Surrogate-model predictions

Q: What does estimated HSE06 give for substitutional arsenic on the scandium sublattice next to a manganese atom at an interstitial site in bixbyite Sc2O3 (remark: shallow levels aren't counted)?
A: The 0/-1 level relative to the VBM is 4.05 eV.

Q: What does estimated HSE06 give for the C_Al-Sr_Al pair in rhombohedral perovskite LaAlO3 (remark: shallow levels aren't counted)?
A: The +3/+2 level relative to the VBM is 0.14 eV.

Task: estimate the ML-estimated HSE06 result for a single F atom replacing O with the Ga_i defect as its nearest neighbour in β-Ga2O3 (remark: shallow levels aren't counted).
Answer: thermodynamic +4/+2 level above the valence band 3.04 eV

Q: What does estimated HSE06 give for the Re_Zn-Na_i complex in InGaZnO4 (P2/m) (an ordered alloy) (remark: shallow levels aren't counted)?
A: The energy of the +4/+3 transition above the valence band top is 1.33 eV.

Task: estimate the surrogate HSE06 result for a complex of substitutional B on the Sn sublattice and substitutional W on the Sn sublattice in rutile SnO2 (remark: shallow levels aren't counted).
Answer: +1/0 level, VBM-referenced 2.74 eV

Task: estimate the ML-predicted HSE06 result for nitrogen substituting for oxygen next to nitrogen in place of one oxygen atom in monoclinic HfO2 (remark: shallow levels aren't counted).
Answer: thermodynamic +1/-2 level above the valence band 2.59 eV

Task: estimate the estimated HSE06 result for the nearest-neighbour configuration of Ti at a site normally held by Ga and a single C interstitial in zinc-blende GaAs (remark: shallow levels aren't counted).
Answer: 0/-1 thermodynamic level (from VBM) 0.97 eV

Task: estimate the estimated HSE06 result for a complex of a C atom occupying a N site and Y on the Ga site in α-GaN (remark: shallow levels aren't counted).
Answer: +3/0 charge-state transition energy above the VBM 0.31 eV

Q: What does ML-predicted HSE06 give for a B atom occupying a C site next to N at a Si site in 4H-SiC (P63mc) (remark: shallow levels aren't counted)?
A: The 0/-1 charge-state transition energy above the VBM is 2.71 eV.

Task: estimate the ML-estimated HSE06 result for interstitial H next to interstitial N in theta-Al2O3 (C2/m) (remark: shallow levels aren't counted).
Answer: energy of the +2/0 transition above the valence band top 1.58 eV

Q: What does ML-predicted HSE06 give for a Ba_W substitution paired with Hf substituting for W in bulk 2H-WSe2 (remark: shallow levels aren't counted)?
A: The 0/-1 level, VBM-referenced is 0.32 eV.

Q: What does ML-estimated HSE06 give for the B_Si-N_i complex in α-quartz SiO2 (remark: shallow levels aren't counted)?
A: The E(0/-1) − E_VBM is 4.79 eV.

Task: estimate the surrogate HSE06 result for N on the O site next to P on the In site in bixbyite In2O3 (remark: shallow levels aren't counted).
Answer: +5/+4 charge-state transition energy above the VBM 0.9 eV

Q: What does ML-estimated HSE06 give for the F_Si-F_i complex in silicon (remark: shallow levels aren't counted)?
A: The transition level above valence band (+2/+1) is 0.7 eV.

Task: estimate the ML-HSE06 result for N substituting for O as a nearest neighbour of B on the Be sublattice in wurtzite BeO (remark: shallow levels aren't counted).
Answer: +1/0 level, VBM-referenced 1.29 eV

Task: estimate the surrogate HSE06 result for P on O's site next to Zn on Si's site in sinoite (Si2N2O) (remark: shallow levels aren't counted).
Answer: +2/+1 level relative to the VBM 1.35 eV